Estimated by a model fitted to DFT

Formula, Theory, Remark, Result
Ga-terminated Ti2GaC(0001) (211 MAX type)/Cr(110) interface, ML-r²SCAN+rVV10, "this method has passed no lab check, and failed one on pairs that react", interface separation energy 3.83 J m-2
Hf5Al3N(0001) [P6_3/mcm] with an Au(111) [Fm-3m] overlayer, ML-r²SCAN+rVV10, -, work of separation per unit area 3.68 J m-2
C2/m NbAs2(10-1) on I4/mmm TiGa3(101), ML-r²SCAN+rVV10, -, work of separation per unit area 2.09 J m-2
La(0001) [P6_3/mmc] with a NbPd3(001) [I4/mmm] overlayer, ML-r²SCAN+rVV10, -, work of separation per unit area 3.04 J m-2
Al4C3(0001) [R-3m] with a CoAl(110) [Pm-3m] overlayer, ML-r²SCAN+rVV10, this method failed a lab check: work of separation, work of separation per unit area 1.56 J m-2
Y2Si2O7(110) [C2/m] with a NiTe2(0001) [P-3m1] overlayer, ML-r²SCAN+rVV10, this method failed a lab check: work of separation, work of separation per unit area 0.44 J m-2
GaPO4(10-10) [P3_121] with a Tc(10-10) [P6_3/mmc] overlayer, ML-r²SCAN+rVV10, this method failed a lab check: work of separation, work of separation per unit area 1.4 J m-2
LaBO3(100) [Pnma] with a La2O2S(01-11) [P-3m1] overlayer, ML-r²SCAN+rVV10, -, work of separation per unit area 0.91 J m-2
YZn(100) [Pm-3m] with a LaRh2(100) [Fd-3m] overlayer, ML-r²SCAN+rVV10, -, work of separation per unit area 3.38 J m-2
YSi2(001) [I4_1/amd] with a ThN(100) [Fm-3m] overlayer, ML-r²SCAN+rVV10, -, work of separation per unit area 2.1 J m-2
CaGeN2(001) [I-42d] with a Nb2GaC(0001) [P6_3/mmc] overlayer, ML-r²SCAN+rVV10, this method failed a lab check: work of separation, work of separation per unit area 3.34 J m-2
SnNb2O6(100) [C2/c] with a CaMg2Bi2(10-11) [P-3m1] overlayer, ML-r²SCAN+rVV10, -, work of separation per unit area 0.61 J m-2